Machine-learning estimates, not calculations

Compound, Symmetry, System, Theory, Migration barrier [eV]
ZnS, F-43m, "Be migration by the vacancy mechanism, zinc-blende, on Zn's site, paired with a vacancy of Zn, charge -2", estimated DFT-r2SCAN, 1.54